ML estimates for possibly hypothetical materials (not calculations)

PtY6Bi3S2 [C2/m] by ML-DFT-r2SCAN → color coordinate L* 66
Cs5AmO6 [C2/m], absolute temperature 300 K by ML-DFT-r2SCAN → coherences' conductivity κ_C as a percentage of total lattice thermal conductivity 19